Machine-learning estimates for known or invented materials (not simulated directly).

ML-r2SCAN+rVV10 with HSE06 band edges run on Si-terminated La2SiO5 (010) (X1 oxyorthosilicate structure)/AgMg (110) interface finished: Schottky barrier Φ_n = 1.6 eV
ML-r2SCAN+rVV10 with HSE06 band edges run on Ca-terminated CaSnO3 (010) (orthorhombic perovskite structure)/Ir (111) interface finished: Schottky barrier Φ_n = 1.0 eV
ML-r2SCAN+rVV10 with HSE06 band edges run on Cu3Au(111) on LiTaO3(10−10) (lithium niobate structure) finished: Schottky barrier Φ_n = 1.6 eV
ML-r2SCAN+rVV10 with HSE06 band edges run on CaWO4 (001) (scheelite structure)/Ti (0001) interface finished: Schottky barrier Φ_n = 1.1 eV
ML-r2SCAN+rVV10 with HSE06 band edges run on LaGaO3 (120) (orthorhombic perovskite structure)/Tl (0001) interface finished: Schottky barrier Φ_n = 2.0 eV
ML-r2SCAN+rVV10 with HSE06 band edges run on MgCO3 (10−14) (calcite structure)/Au (111) interface finished: Schottky barrier Φ_n = 3.5 eV
ML-r2SCAN+rVV10 with HSE06 band edges run on Sc2O3 (110) (bixbyite structure)/Pd (001) interface finished: Schottky barrier Φ_n = 2.9 eV
ML-r2SCAN+rVV10 with HSE06 band edges run on Sr-terminated SrSnO3 (010) (orthorhombic perovskite structure)/Re (0001) interface finished: Schottky barrier Φ_n = 0.1 eV
ML-r2SCAN+rVV10 with HSE06 band edges run on HfGeO4 (001) (scheelite structure)/TiAl (101) interface finished: Schottky barrier Φ_n = 1.7 eV
ML-r2SCAN+rVV10 with HSE06 band edges run on Ca-terminated CaSnO3 (010) (orthorhombic perovskite structure)/In (101) interface finished: Schottky barrier Φ_n = 0.4 eV
ML-r2SCAN+rVV10 with HSE06 band edges run on SnO2 (101) (rutile structure)/Ag (001) interface finished: Schottky barrier Φ_n = -0.1 eV
ML-r2SCAN+rVV10 with HSE06 band edges run on Tl(0001) on CaF2(111) (fluorite structure) finished: Schottky barrier Φ_n = 3.2 eV